Machine-learning estimates, not calculations

* hexagonal BN, nearest-neighbour configuration of an interstitial K atom and B at a site normally held by N: ML-estimated HSE06 binding energy evaluated at the conduction band's bottom 2.58 eV